Surrogate-model predictions

| crystal | method | remark | work of separation W_sep [J/m²] |
|---|---|---|---|
| tetragonal YSi2(001)/MAX-phase Zr2InN(0001) interface | ML-predicted r2SCAN+rVV10 | - | 3.83 |
| hexagonal Hf2S(0001)/orthorhombic LaYO3(100) interface | ML-predicted r2SCAN+rVV10 | this method failed a lab check: work of separation | 2.27 |
| Cu(111) on top of NaCl(001) | ML-predicted r2SCAN+rVV10 | this method failed a lab check: a work of adhesion's change between two substrates | 0.43 |
| Ta(110) on KBr(001) (rock salt structure) | ML-predicted r2SCAN+rVV10 | this method failed a lab check: a work of adhesion's change between two substrates | 0.48 |
| P63/mmc V2GaC(10-10) on Imma BaAg2(011) | ML-predicted r2SCAN+rVV10 | - | 1.15 |
| I4/mcm Hf2Ge(211) on P4/nmm PbClF(001) | ML-predicted r2SCAN+rVV10 | this method failed a lab check: work of separation | 1.06 |
| tetragonal Ta3B2(110)/hexagonal MoC(11-20) interface | ML-predicted r2SCAN+rVV10 | - | 4.89 |
| rhombohedral Ti8C5(01-12)/hexagonal AlB2(10-12) interface | ML-predicted r2SCAN+rVV10 | - | 3.58 |
| hexagonal Tc(10-10)/cubic GeTe(100) interface | ML-predicted r2SCAN+rVV10 | this method failed a lab check: work of separation | 2.64 |
| B2 TiRe(110)/fcc Co(111) interface | ML-predicted r2SCAN+rVV10 | - | 5.14 |
| Fd-3m ScNi2(111) on Cmcm TiSi2(010) | ML-predicted r2SCAN+rVV10 | - | 4.22 |
| P4/mcc TaTe4(100) on Pm-3n V3Sb(110) | ML-predicted r2SCAN+rVV10 | - | 3.05 |
| monoclinic SrBi2O4(100)/tetragonal InGaAs2(100) [zincblende (110)] interface | ML-predicted r2SCAN+rVV10 | - | 0.63 |
| trigonal SrMg2Sb2(10-11)/cubic PbS(111) interface | ML-predicted r2SCAN+rVV10 | - | 0.49 |
| hexagonal LiO(10-10)/monoclinic NdSe2(100) interface | ML-predicted r2SCAN+rVV10 | - | 0.67 |
| hexagonal ZnO(10-10)/rhombohedral MgPdF6(0001) interface | ML-predicted r2SCAN+rVV10 | - | 1.06 |
| Fm-3m Pd(100) on Pm-3m TbHg(100) | ML-predicted r2SCAN+rVV10 | - | 4.42 |
| orthorhombic CrB(021)/hexagonal V2AlC(0001) interface | ML-predicted r2SCAN+rVV10 | - | 6.88 |
| Ibam V6Si5(110) on Pm-3m LuPd(111) | ML-predicted r2SCAN+rVV10 | - | 3.15 |
| hexagonal Zr(10-11)/cubic Ge(110) interface | ML-predicted r2SCAN+rVV10 | this method failed a lab check: work of separation | 3.16 |
| hexagonal YB2(10-11)/tetragonal ZrO2(001) interface | ML-predicted r2SCAN+rVV10 | this method failed a lab check: work of separation | 1.66 |
| cubic LaPb3(100)/rhombohedral CuGaO2(11-20) interface | ML-predicted r2SCAN+rVV10 | this method failed a lab check: work of separation | 1.77 |
| orthorhombic RuB2(110)/tetragonal CuGaSe2(101) interface | ML-predicted r2SCAN+rVV10 | this method failed a lab check: work of separation | 1.56 |
| fcc Rh(111)/cubic ScAs(100) interface | ML-predicted r2SCAN+rVV10 | - | 2.9 |